Properties predicted by machine learning (not first-principles results):

crystal; theory; valence offset (film less substrate) [eV]
orthorhombic RuP2(101) on tetragonal InGaAs2(001) [zincblende (100)]; ML-r2SCAN+rVV10 with HSE06 band edges; -0.14
cubic MgSe2(100) on monoclinic Zn2V2O7(111); ML-r2SCAN+rVV10 with HSE06 band edges; 2.41